Estimated by a model fitted to DFT

Formula	Case	Method	Remark	Transition level above valence band (-1/-2) [eV]
monoclinic HfO2	substitutional iron on the hafnium site adjacent to carbon at an interstitial site (Fe_Hf–C_i)	ML-HSE06	shallow levels aren't counted	3.75